Rough figures, taken from calculations and perturbed at random.

Approximate r²SCAN | the C-doped Cu Σ17(530) grain boundary (interstitial site 1) | grain boundary segregation energy per defect | -0.40 eV
Going by approximate r2SCAN (Ansatz, on a learned potential's structure, coarse mesh), the grain boundary segregation energy per defect for a Σ11(113) copper grain boundary containing interstitial carbon at position 1 in a 2-fold supercell should be about -0.67 eV.
In the case of a Σ13(510) grain boundary in Mo with C in hole 1 and C for its tight atom, the grain boundary segregation energy per defect from approximate r2SCAN (Ansatz, on a learned potential's structure, coarse mesh) is about -1.19 eV.
If you need the grain boundary segregation energy per defect for a (21$\bar{3}$0) boundary between ruthenium grains with interstitial oxygen impurities in cavities 1 and 2, approximate r2SCAN (Ansatz, on a learned potential's structure, mesh ang: 32) gives about -1.9 eV.
Question: For a Σ13(134) grain boundary in Mo with its tight atom taken out, in a 2-fold cell, what is the grain boundary segregation energy per defect in approximate HSE06 (Ansatz, on a learned potential's structure, coarse mesh)? Answer: about -0.1 eV.
Method: approximate r²SCAN; property: grain boundary segregation energy per defect; structure: a Σ7(123) grain boundary in Cu with C in hole 2; value: about -0.81 eV.
For a system consisting of the carbon-substituted Σ17(410) boundary in copper (second structure, solute on the tightly packed site), the approximate r²SCAN grain boundary segregation energy per defect is about -1.08 eV.
The approximate r²SCAN number for the grain boundary segregation energy per defect of Σ9(221) Cu with C_i at GB sites 2 and 3 plus C_Cu at the loose GB site is about -0.69 eV.
Turning to a Σ3(111) grain boundary in W with its roomy atom taken out and its tight atom taken out, the approximate r2SCAN (Ansatz, relaxing) grain boundary segregation energy per defect amounts to -3.32 eV.
If you need the grain boundary segregation energy per defect for Mo Σ3(111) with S_i at GB site 1, approximate HSE06 (Ansatz, on a learned potential's structure, mesh ang: 24) gives -2.5 eV.
With the approximate r²SCAN functional, the grain boundary segregation energy per defect for a (20-23) grain boundary in Ru with C in hole 3 and S for its roomy atom and its tight atom taken out works out to -1.7 eV.
